A neutral oxygen-site vacancy in triclinic ZrHf2O6 [#1] (at the O-rich extreme) was studied in ML-r²SCAN, where its E_f equals 6.55 eV. Within ML-r²SCAN, a neutral platinum-site vacancy in orthorhombic Pt5Cu2In [#55] (at the Pt-rich extreme) is found to have an E_f of 0.84 eV. Within ML-r²SCAN, a neutral oxygen-site vacancy in cubic BaNbO3 [#221] (at the O-rich extreme) is found to have an E_f of 6.89 eV. Within ML-r²SCAN, a neutral boron-site vacancy in orthorhombic La2Ir5B4 [#69] (at the B-rich extreme) is found to have an E_f of 1.41 eV.